Estimates, from a fitted model

compound | ML-estimated elastic stiffness c_11 [GPa]
F₀.₂₅Cl₀.₇₅ 10
Ba3 Br1 Cr1 H1 O9 72
Ga₀.₀₂Fe₂.₉₀₅Ca₀.₀₈₁Mg₀.₀₆₉Al₁.₉Si₃O₁₂ (No. 230) 300
Fe1 La2 O4 210
Mn3 O12 Sc2 Se3 130
Cs1 F3 Mg1 80
Nb₁.₄Mn₁.₆ (No. 194) 250
Al1 Fe1 Ti1 230